| Compound | Functional | Remark | Modulus of elasticity [GPa] |
|---|---|---|---|
| amorphous Fe68B19Co13 | ML-r2SCAN | a learned potential made the glass; the modulus is about 15% above a fully relaxed glass's | 175 |